Output of a DFT surrogate for real and hypothetical materials.

MgFe2SbO6 (space group P1) by ML-r2SCAN+U (remark: without LO-TO splitting) → highest Γ-point phonon frequency 676 cm^-1
Cs3Ba2CaCl9 (space group P-3m1) by ML-HSE06 hybrid DFT → estimated energy gap 6.39 eV
Ho0.8In0.2O1.5/4H-SiC gate stack by ML-r2SCAN with hybrid band edges (remark: a learned potential made the glass; this method failed a lab check; 4f levels left out) → conduction-band offset ΔE_c (barrier for electrons) -0.79 eV
AlGaAs2(001)–ScAg4 interface by ML-r2SCAN meta-GGA → interface energy E_int 0.31 J m⁻²
a-Ge–As–Sb–Se (3 at.% Ge, 17 at.% As, 23 at.% Sb and 57 at.% Se) by ML-r2SCAN meta-GGA (remark: a learned potential made the glass) → static relative permittivity 18.4
I4/mcm KN3(001) on Pm-3m Ca3SnO(100) by ML-r2SCAN+rVV10 (remark: this method failed a lab check) → ideal work of separation 0.74 J m⁻²
MoPo2 (space group P63/mmc) by ML-r2SCAN+rVV10 → hole effective mass m_h* 1.02 m_e
antimony (Sb) (space group R-3m), dilute Al impurity by ML-r2SCAN+rVV10 → solution energy relative to the elemental solute 0.34 eV
P-6m2 WN(0001) on R-3m BaGeF6(10-10) by ML-r2SCAN+rVV10 with HSE06 band edges (remark: this method failed a lab check) → E_c − E_F at the interface 1.90 eV
magnesium cobalt sulfide (MgCo2S4) (space group Fd-3m), Co-on-Mg antisite (CoMg) by ML-HSE06 hybrid DFT (remark: further charges may be stable) → acceptor ionization energy (−/0) 1.82 eV
RhGa on ZnO(10-10) by ML-r2SCAN meta-GGA → interface energy E_int 1.32 J m⁻²
Sr2Pd3Si2 (space group C2/m) by ML-r2SCAN meta-GGA → B_0 72 GPa
Cr9Ga3Se10Br5 (space group P1) by ML-TASK → estimated energy gap 0.73 eV
Sr6AlGa6Si3B (space group P4/mmm) by ML-r2SCAN meta-GGA → free-carrier plasma frequency 3.12 eV
P-3m1 HfS2(0001) on Fddd Sc2Se3(001), fit 2 by ML-r2SCAN+rVV10 with HSE06 band edges → hole barrier from HfS2 into Sc2Se3 -1.50 eV
KF(100) (Fm-3m) on CuGaS2(110) (I-42d) by ML-r2SCAN+rVV10 with HSE06 band edges → hole barrier from KF into CuGaS2 -3.51 eV